| formula | symmetry | system | method | remark | result |
|---|---|---|---|---|---|
| amorphous Se52S33Si8Ga7 | - | - | an ML model of a learned potential | - | density 3.25 g/cm³ |
| NaRuF5 | C2/c | - | ML-r2SCAN | - | hole mass 10.3 m_e |
| GeAsSe (001)/TiO2 (101) (P42/mnm) stack, lattice match 2 | - | - | ML-r2SCAN+rVV10 with HSE06 band edges | - | valence offset (film less substrate) 1.13 eV |
| K6Ta5V5O28 | C2221 | - | ML-r2SCAN | - | predicted band gap 2.88 eV |
| In12Y | P21/c | - | ML-r2SCAN | without LO-TO splitting | highest zone-center phonon frequency 166 cm-1 |
| AlZn2Mo | I4/mmm | neutral Vac_Mo, Mo-rich | ML-r2SCAN | - | formation energy 1.28 eV |
| Au4In6Zn2MnZr5 | I4/mmm | - | ML-r2SCAN | - | plasma frequency 3.06 eV |
| Zr2Ru13RhAu3 | Pmmm | - | ML-PBEsol | - | phonon-limited resistivity at 300 K 28.3 μΩ cm |
| amorphous In61Ge39 oxide | - | - | ML-r2SCAN+rVV10 | a learned potential made the glass | Young's modulus 95 GPa |
| CoCuAg2F6 | P-1 | - | ML-r2SCAN | - | hole mass 8.3 m_e |
| Ni3B (010) with a cubic ZnS (110) overlayer | - | - | ML-r2SCAN+rVV10 | this method failed a lab check | work of separation 2.43 J/m² |
| Sr8Te3Se3 | R-3m | - | ML-rev-vdW-DF2 | - | predicted band gap 0.00 eV |
| amorphous CaO-HfO2-Y2O3 (molar ratio 74.7:20:5.3) | - | - | ML-r2SCAN | a learned potential made the glass | static dielectric constant 15.2 |
| Bi7SnMg8Na8 | Amm2 | - | ML-HSE06 | - | predicted band gap 0.00 eV |
| YInO3/PbZrO3 interface on a (001) LaInO3 substrate | - | - | an ML model of a dielectric-dependent hybrid + SOC | this method failed a lab check | electron barrier from the first layer into the second -0.53 eV |
| amorphous Al61Sc16Si13Tc10 oxide | - | - | an ML model of a learned potential | - | density 3.14 g/cm³ |
| Al4SrBaB2O11 | P-1 | - | ML-r2SCAN | - | formation energy -3.18 eV/atom |
| Si (111)–NbPd3 interface | - | - | ML-r2SCAN with HSE06 band edges | this method failed a lab check | electron barrier 0.60 eV |
| LaAlO3/LaScO3 interface on a (001) NdGaO3 substrate | - | - | an ML model of a dielectric-dependent hybrid + SOC | this method failed a lab check | electron barrier from the first layer into the second 0.71 eV |
| zinc-blende CoN | - | - | ML-r2SCAN | without LO-TO splitting | highest zone-center phonon frequency 628 cm-1 |
| AlY3O6 | Cmc21 | Zr_Y | ML-HSE06 | further charges may be stable | transition level above valence band (+1/0) 5.24 eV |
| Au6CdTi2Cl9 | Imm2 | (013) facet | ML-r2SCAN | - | surface energy 0.09 J/m2 |
| KAgTeSe2 | C2/m | - | ML-r2SCAN+rVV10 | - | shear modulus 11.0 GPa |
| monolayer Bi2Se3 contacted by TaS2 | - | - | ML-r2SCAN+rVV10 with HSE06 band edges | this method failed a lab check | electron barrier 0.47 eV |